{"formula": "AgBi2Se3Cl", "sg": "P21/m, no. 11", "case": "I_Se, optimal growth conditions for forming the defect", "xc": "ML-r2SCAN+rVV10 with HSE06 band edges", "remark": "further charges may be stable", "ΔHf (EF = E_VBM + Eg/2) [eV]": 0.83}
{"formula": "BaSn6Cs5F19", "sg": "P1, no. 1", "xc": "ML-r2SCAN+U+rVV10", "shear modulus μ [GPa]": 8.6}
{"formula": "RbBiSe2", "sg": "R-3m, no. 166", "case": "Rb_i", "xc": "ML-r2SCAN with HSE06 band edges", "remark": "further charges may be stable", "transition level ε(+/0) measured from the VBM [eV]": 1.65}
{"formula": "Ag4MgGe2O7", "sg": "Cc", "xc": "ML-r²SCAN", "electronic contribution to the dielectric constant": 4.50}
{"formula": "Mg6Zn5Rh", "sg": "Cmmm, no. 65", "xc": "ML-r²SCAN", "plasma frequency [eV]": 6.17}
{"formula": "ZrBeC", "sg": "P-6m2, no. 187", "case": "(10-11) surface", "xc": "ML-RPBE", "Ead of H using RPBE [eV]": -1.09}
{"formula": "barium nitridoborate", "sg": "R3m, no. 160", "case": "at 300 kelvin", "xc": "ML-r²SCAN", "κ_lat without phonon-isotope scattering [W m-1 K-1]": 0.99}
{"formula": "monolayer MoSSe (Se side down) on Pb(110)", "xc": "ML-r2SCAN+rVV10", "Wad (unrelaxed) [J/m^2]": 0.42}
{"formula": "TiTa7", "sg": "Im-3m", "xc": "ML-r²SCAN", "shear modulus μ [GPa]": 54}
{"formula": "TlAgUS3", "sg": "Cmcm", "case": "Ag vacancy", "xc": "ML-HSE", "remark": "further charges may be stable", "transition level ε(0/-) measured from the VBM [eV]": 0.21}
{"formula": "TiNi2", "sg": "I4/mmm, no. 139", "xc": "ML-r²SCAN", "E_form [eV per atom]": -0.36}
{"formula": "Fm-3m Pd(111) on Pm-3m CsPbBr3(100)", "xc": "ML-r2SCAN+rVV10", "remark": "this method failed a lab check", "ideal work of separation [J/m^2]": 1.04}